Surrogate-model predictions

crystal; method; remark; result
BiOI(001)/hexagonal ZnS(10-10) [4H polytype] interface; surrogate r²SCAN+rVV10; -; separation work 0.2 J m-2
ScRh3(100)/MnPt(101) interface; surrogate r²SCAN+rVV10; -; separation work 4.2 J m-2
Fe3Al2Si4(001)/Ti2N(110) interface; surrogate r²SCAN+rVV10; -; separation work 4.7 J m-2
Nb6C5(11-1)/cubic HfO2(111) interface; surrogate r²SCAN+rVV10; this method failed a lab check: work of separation; separation work 1.8 J m-2
Ti5Al2C3(0001)/Al(110) interface; surrogate r²SCAN+rVV10; -; separation work 3.5 J m-2
P63/mmc Cd(10-10) on I4/m Zr5Te4(110); surrogate r²SCAN+rVV10; -; separation work 0.9 J m-2
Fm-3m NiSi2(111) on P-3m1 Co2AlSi2(0001); surrogate r²SCAN+rVV10; -; separation work 3.5 J m-2
Mn2Au(001)/PbF4(001) interface; surrogate r²SCAN+rVV10; this method failed a lab check: work of separation; separation work 4.7 J m-2
Ta-terminated TaB2(0001) covered by Be(0001); surrogate r²SCAN+rVV10; this method has passed no lab check, and failed one on pairs that react; ideal work of separation (W_sep) 4.5 J m-2
Ca(100)/Ru2B3(10-12) interface; surrogate r²SCAN+rVV10; -; separation work 2.7 J m-2
Ir(111)/ZrIr3(111) interface; surrogate r²SCAN+rVV10; -; separation work 5.9 J m-2
NbP(001)/NiS(11-20) interface; surrogate r²SCAN+rVV10; -; separation work 3.2 J m-2
Fm-3m ScS(100) on P6222 TaGe2(0001); surrogate r²SCAN+rVV10; -; separation work 1.7 J m-2
Mo3Ge(100)/cubic ZnS(100) interface; surrogate r²SCAN+rVV10; this method failed a lab check: work of separation; separation work 2 J m-2
NiSi3P4(102)/Sr2B2O5(101) interface; surrogate r²SCAN+rVV10; -; separation work 0.5 J m-2
ZrSiS(001)/Ba2ZnSb2(010) interface; surrogate r²SCAN+rVV10; this method failed a lab check: work of separation; separation work 0.6 J m-2
Mo2C(101) covered by Cu(111); surrogate r²SCAN+rVV10; this method has passed no lab check, and failed one on pairs that react; ideal work of separation (W_sep) 3.3 J m-2
TaN(11-20) (P-62m)/MnO2(100) interface; surrogate r²SCAN+rVV10; this method failed a lab check: work of separation; separation work 2.3 J m-2
NiAl(110)/VIr3(110) interface; surrogate r²SCAN+rVV10; -; separation work 4.2 J m-2
Nb5Si3(101)/PtCoO2(0001) interface; surrogate r²SCAN+rVV10; -; separation work 6.3 J m-2
HoTl(111)/Ca2V2O7(100) interface; surrogate r²SCAN+rVV10; this method failed a lab check: work of separation; separation work 1.9 J m-2
Pb2OClF(010)/Ba2MgWO6(100) interface; surrogate r²SCAN+rVV10; -; separation work 0.5 J m-2
V3B2(201)/SrSnO3(001) interface; surrogate r²SCAN+rVV10; this method failed a lab check: work of separation; separation work 3.6 J m-2
RhSi(110) covered by NiAl(110); surrogate r²SCAN+rVV10; this method has passed no lab check, and failed one on pairs that react; ideal work of separation (W_sep) 2.8 J m-2